Estimated by a model fitted to DFT

- interface between Pd (111) and MoO₂ (010) (tugarinovite structure): surrogate r²SCAN+rVV10 (remark: this method has passed no lab check, and failed one on pairs that react) W_sep 1.3 J/m²
- Zn(0001) on Sn-ended Zr2SnC(0001) (211 MAX structure): surrogate r²SCAN+rVV10 (remark: this method has passed no lab check, and failed one on pairs that react) W_sep 1.4 J/m²
- As (0001) on Bi₄O₇ (010): surrogate r²SCAN+rVV10 (remark: this method failed a lab check: work of separation) W_sep 0.3 J/m²
- Ta₂Si (101) on TaON (100): surrogate r²SCAN+rVV10 (remark: this method failed a lab check: work of separation) W_sep 2.5 J/m²